Estimates, from a fitted model

# ML-estimated band gap [eV]; ML-estimated bulk modulus [gigapascals]; ML-estimated formation enthalpy per atom [eV/atom]; ML-estimated elastic modulus E [gigapascals]
ReRb2B2H15 is 5.52, 13.9, -0.22, 18.7
Ge2Os is 0.38, 193, -0.10, 242
As0.2La3Sb0.8S5Br2 is 2.59, 43.1, -1.89, 52
Y0.75La0.25N is 1.53, 155, -1.83, 239
Hg3HfSe2Br6 is 2.42, 18.4, -0.89, 22.2
EuIF (P4/nmm, tetragonal) is 3.07, 34.0, -3.08, 43.2
Sr0.7Ba0.3DyCuTe3 is 1.29, 39.9, -1.37, 52
Ta3Cs9N2O15 is 3.77, 31.9, -2.13, 33.9